Machine-learning estimates, not calculations

Calculations on P-1 Te3SeO8(001) on Pnma SnSe(100) with ML-estimated r²SCAN+rVV10 yield an ideal work of separation (W_sep) of 0.26 J m-2.

Calculations on the tetragonal HfSiS(001)/rhombohedral GaF3(0001) interface with ML-estimated r²SCAN+rVV10 (remark: this method failed a lab check: work of separation) yield an ideal work of separation (W_sep) of 0.58 J m-2.

Calculations on P63/mmc Ti2GaN(0001) on Im-3m Cs(110) with ML-estimated r²SCAN+rVV10 yield an ideal work of separation (W_sep) of 0.82 J m-2.

Calculations on the cubic Au(110)/tetragonal LaOBr(001) interface with ML-estimated r²SCAN+rVV10 (remark: this method failed a lab check: work of separation) yield an ideal work of separation (W_sep) of 0.45 J m-2.

With ML-estimated r²SCAN+rVV10, we obtain for the orthorhombic Ni2Si(100)/cubic SrMg(110) interface an ideal work of separation (W_sep) of 2.62 J m-2.

Calculations on the interface between Rh(001) and NaF(001) with ML-estimated r²SCAN+rVV10 (remark: this method failed a lab check: a work of adhesion's change between two substrates) yield a separation work of 0.47 J m-2.

With ML-estimated r²SCAN+rVV10, we obtain for the cubic TbTe(100)/cubic Ca3BiN(100) interface (remark: this method failed a lab check: work of separation) an ideal work of separation (W_sep) of 0.89 J m-2.

With ML-estimated r²SCAN+rVV10, we obtain for the tetragonal Ca4Sb2O(001)/orthorhombic SrGd2O4(001) interface an ideal work of separation (W_sep) of 0.69 J m-2.

With ML-estimated r²SCAN+rVV10, we obtain for the orthorhombic BeO2H2(011)/tetragonal Bi2O2Se(112) interface an ideal work of separation (W_sep) of 0.43 J m-2.

Calculations on P21/c MoO2(100) on P63/mmc Cr2AlC(0001) with ML-estimated r²SCAN+rVV10 yield an ideal work of separation (W_sep) of 2.98 J m-2.

With ML-estimated r²SCAN+rVV10, we obtain for the W(100) (Im-3m)/tetragonal SrNb4O6(001) interface an ideal work of separation (W_sep) of 2.44 J m-2.

Calculations on the orthorhombic MgB4(101)/cubic AlSb(110) interface with ML-estimated r²SCAN+rVV10 yield an ideal work of separation (W_sep) of 1.47 J m-2.

Calculations on I4/mcm W5Si3(100) on P63/mmc Zr2InN(10-10) with ML-estimated r²SCAN+rVV10 yield an ideal work of separation (W_sep) of 1.79 J m-2.

With ML-estimated r²SCAN+rVV10, we obtain for Pm-3m LuMg(110) on P63/mmc AuSn(0001) an ideal work of separation (W_sep) of 3.04 J m-2.

Calculations on Pnma Cr3C(010) on P3121 Se(10-10) with ML-estimated r²SCAN+rVV10 (remark: this method failed a lab check: work of separation) yield an ideal work of separation (W_sep) of 4.17 J m-2.

With ML-estimated r²SCAN+rVV10, we obtain for the cubic BaO(100)/hexagonal SrP(10-10) interface an ideal work of separation (W_sep) of 0.78 J m-2.

With ML-estimated r²SCAN+rVV10, we obtain for P21/c Co2Al9(001) on Fd-3m LaMg2(100) an ideal work of separation (W_sep) of 2.34 J m-2.

Calculations on the cubic LaRh2(110)/tetragonal CdSnAs2(110) interface with ML-estimated r²SCAN+rVV10 (remark: this method failed a lab check: work of separation) yield an ideal work of separation (W_sep) of 2.23 J m-2.

Calculations on the orthorhombic Pt3Ge2(001)/cubic Nb3Ge(111) interface with ML-estimated r²SCAN+rVV10 yield an ideal work of separation (W_sep) of 3.59 J m-2.

Calculations on Pm-3m VRh3(111) on Fm-3m Ca(100) with ML-estimated r²SCAN+rVV10 yield an ideal work of separation (W_sep) of 2.56 J m-2.

Calculations on the hexagonal Ti5Si3(10-10)/orthorhombic Ru2Si(010) interface with ML-estimated r²SCAN+rVV10 yield an ideal work of separation (W_sep) of 5.2 J m-2.

With ML-estimated r²SCAN+rVV10, we obtain for the interface between Ce(001) and PbWO4(001) (remark: this method failed a lab check: a work of adhesion's change between two substrates) a separation work of 1.76 J m-2.

Calculations on the tetragonal Pt3Ge(101)/rhombohedral Ba3P2O8(0001) interface with ML-estimated r²SCAN+rVV10 (remark: this method failed a lab check: work of separation) yield an ideal work of separation (W_sep) of 0.73 J m-2.

Calculations on the rhombohedral CuRhO2(10-14)/orthorhombic TaVO5(010) interface with ML-estimated r²SCAN+rVV10 yield an ideal work of separation (W_sep) of 1.32 J m-2.

Calculations on the cubic Nb3Pt(111)/tetragonal NbIr(101) interface with ML-estimated r²SCAN+rVV10 yield an ideal work of separation (W_sep) of 4.5 J m-2.

With ML-estimated r²SCAN+rVV10, we obtain for the hexagonal Ti2AlC(0001)/hexagonal ZrNi3(0001) interface an ideal work of separation (W_sep) of 4.53 J m-2.

Calculations on the cubic NbO(110)/cubic CdS(110) interface with ML-estimated r²SCAN+rVV10 (remark: this method failed a lab check: work of separation) yield an ideal work of separation (W_sep) of 1.31 J m-2.

Calculations on the cubic YRh2(111)/tetragonal Ba4As2O(101) interface with ML-estimated r²SCAN+rVV10 (remark: this method failed a lab check: work of separation) yield an ideal work of separation (W_sep) of 1.72 J m-2.

With ML-estimated r²SCAN+rVV10, we obtain for the cubic Cs2TeBr6(100)/tetragonal Cu2ZnSnSe4(001) interface an ideal work of separation (W_sep) of 0.38 J m-2.

With ML-estimated r²SCAN+rVV10, we obtain for the interface between Cu(001) and K-terminated KMgF3(001) (remark: this method failed a lab check: a work of adhesion's change between two substrates) a separation work of 0.3 J m-2.

With ML-estimated r²SCAN+rVV10, we obtain for R3m Sb2TeSe2(0001) on P42/mnm TiO2(100) an ideal work of separation (W_sep) of 0.22 J m-2.

Calculations on Cmcm Nb2B3(010) on P21/c Pt5Se4(001) with ML-estimated r²SCAN+rVV10 yield an ideal work of separation (W_sep) of 3 J m-2.